Machine-learning estimates, not calculations

monoclinic HfO2 in P21/c, K_i interstitial paired with an extra, interstitial N atom by ML-estimated HSE06 (remark: shallow levels aren't counted) -> +4/+3 thermodynamic level below the CBM 4.83 eV